Estimates, from a fitted model

Columns: ML-estimated E_g [eV]; ML-estimated volume per atom [Å³]; ML-estimated total thermal conductivity [W/mK]
Zr$_{0.91}$Sc$_{0.09}$O$_{1.9091}$: 5.35 11.5 3.74
Ba$_{0.4}$Sr$_{0.6}$ZrO$_3$: 5.16 14.2 3.64
CsTlZrSe$_3$: 1.28 32 0.50
Rb$_{0.97}$K$_{0.03}$CuZrSe$_3$ (Cmcm): 0.91 25 0.86
KB$_3$O$_5$: 6.86 11.8 3.87
K$_2$Hg$_3$(SnO$_4$)$_2$: 2.70 16.6 1.65
Ag$_{2.95}$Cu$_{0.05}$AsSe$_3$: 1.78 23 0.247
Fe$_{15}$Si$_{26}$: 0.69 12.3 14.3
Sr$_2$FePO$_6$: 2.29 11.9 4.16
Sr3BiYO6: 3.10 16.4 1.13
Sr2Zn2Sb2O: 0.99 24 1.43
Cu$_3$KMn$_2$O$_6$ (C2/c): 1.10 12.8 3.03
Al$_{0.999}$Eu$_{0.001}$N: 6.13 10.4 197
Mg$_{0.53}$Zn$_{0.47}$O: 4.65 11.0 13.9
InP$_{0.96}$S$_{0.04}$: 1.38 25 23.2
ClInO2Sr: 3.64 17.4 3.43